A fitted model's guesses:

formula	space group	functional	optical anisotropy Δn in the long-wavelength limit
triclinic H6 N6 O6 Pb7	P$\bar{1}$	ML-r2SCAN+rVV10 shifted to the HSE06 gap	0.131
Li2(BH4)(NH2)	R-3	ML-r2SCAN shifted to the HSE06 gap	0.0138
monoclinic Be3 Li6 S8	Cm	ML-r2SCAN+rVV10 shifted to the HSE06 gap	0.150
EuYbCl4	P2/m	ML-r2SCAN+rVV10 shifted to the HSE06 gap	0.065